Calculated results with some random noise added

{"formula": "wurtzite GaN", "sg": "P63mc", "case": "nearest-neighbor pair of substitutional Mg on the Ga sublattice and As at a N site", "xc": "approximate HSE06", "remark": "As_N–Mg_Ga can rearrange into a lower defect", "equilibrium binding energy at mid-gap [eV]": -0.21}